Values estimated by a neural network for materials that may not exist (not simulated directly):

With ML-PBEsol, we obtain for the (111) surface of Mn14CuNiMo2Pd4N4 [P42/mnm] a surface formation energy of 2.3 J m⁻². With ML-r²SCAN, we obtain for largely disordered Tl3Ir on a-ZrO2 (remark: a learned potential made the glass) a work per unit area to separate the interface without relaxation of 0.5 J m⁻². With ML-r²SCAN+rVV10 with HSE06 band edges, we obtain for an AlB2-type ThNi2(10-10) contact to orthorhombic AlGaN2(100) [wurtzite (11-20)] (remark: this method failed a lab check) a φ_Bn of 2.0 eV. With ML-r²SCAN+rVV10, we obtain for hexagonal Nb2AlC(0001) on a tetragonal BaSe3(001) substrate, fit 2 (remark: this method failed a lab check) a work of interfacial separation of 3.5 J m⁻². Calculations on Sc(i) diffusion in Sc3Co2Si3 [No. 63] (path: the easiest) with ML-r²SCAN on a learned potential's paths yield a migration energy barrier of 0.7 eV. Calculations on a cubic SrMg(100) contact to tetragonal HgCdTe2(001) [zincblende (100)] with ML-r²SCAN+rVV10 with HSE06 band edges (remark: this method failed a lab check) yield a φ_Bn of -0.4 eV. Calculations on amorphous Si0.72Sr0.17Al0.11O1.775 with ML-r²SCAN (remark: a learned potential made the glass) yield a formation energy of -3.0 eV per atom. With ML-HSE06, we obtain for LiCdNiF6 [No. 102] a predicted E_gap of 2.9 eV. Calculations on Be2MgMoO6 [No. 14] with ML-r²SCAN yield an effective hole mass of 4 m₀. Calculations on the (312) surface of Sr3C4Te [C2/m] with ML-r²SCAN yield a surface formation energy of 0.4 J m⁻². Calculations on the K11Zn8InF28(100) surface [No. 12] with ML-r²SCAN+rVV10 yield a surface formation energy of 0.5 J m⁻². Calculations on cubic TiPtSn(110) deposited on X1-La2SiO5(010) with ML-r²SCAN+rVV10 with HSE06 band edges yield a valence-band edge of TiPtSn above that of La2SiO5 of 3.6 eV. With ML-r²SCAN, we obtain for La6RhGa2C [No. 14] a plasma frequency of 1.7 eV. With ML-r²SCAN+rVV10, we obtain for In8As6Te3 [No. 8] an effective hole mass of 0.4 m₀. Calculations on a film of Mg(0001) on SrO(001) (rock salt structure) with ML-r²SCAN+rVV10 with HSE06 band edges yield a φ_Bn of 1.4 eV. With ML-r²SCAN+rVV10, we obtain for the (0001) surface of WS (tungsten monosulfide) [No. 166] an E_vac − E_F of 5.5 eV. Calculations on Hf14ZrWO32 [No. 1] with ML-r²SCAN yield a CBM effective mass of 10 m₀. With ML-r²SCAN+rVV10 with HSE06 band edges, we obtain for a hexagonal TaS2(0001) contact to rock-salt MgO(100), fit 2 (remark: this method failed a lab check) a φ_Bn of 5.4 eV. Calculations on SrIrSn [C2/m] with ML-r²SCAN yield a shear modulus μ of 28 GPa. Calculations on Li dissolved in W at 900 K with ML-r²SCAN yield a grain-boundary segregation free energy ΔG_seg of -0.8 eV. Calculations on orthorhombic SrHfO3(010) on an orthorhombic CaZrO3(010) substrate, fit 4 with ML-r²SCAN+rVV10 (remark: this method failed a lab check) yield a work of interfacial separation of 3.1 J m⁻². With an ML model of a learned potential, we obtain for amorphous Ge57Al36Y7 oxide a mass density of 3.5 g/cm3. Calculations on P63/mmc V2GaC(0001) on Pnma LaRhO3(110) with ML-r²SCAN+rVV10 with HSE06 band edges (remark: this method failed a lab check) yield a φ_Bn of 0.8 eV. Calculations on TiN(001) on KBr(110) (rock salt structure) with ML-r²SCAN+rVV10 with HSE06 band edges yield a φ_Bn of 1.3 eV.